Surrogate-model predictions for real and hypothetical materials (not calculations).

compound  space group  method  remark  saturation magnetization [T]
MnNi₁₂Al₂Si₁₀  Pmmm  ML-r²SCAN  -  0.005
La₂VO₅  P2₁2₁2₁  ML-r²SCAN+U  -  0.088
NdCoO₃  Cmcm  ML-r²SCAN+U  4f moments left out  0.001
Ba₅Mg₂VBiN₆  P3̄m1  ML-r²SCAN+rVV10  -  0.013